KBeH3(10-2) surface in P2_1/c, from the bulk band edges by ML-DFT (r2SCAN) → ionisation energy 5.34 eV
Ba3CuHgPF10 in Cm, (001) surface, from the bulk band edges by ML-hybrid DFT (HSE06) → ionisation energy 5.20 eV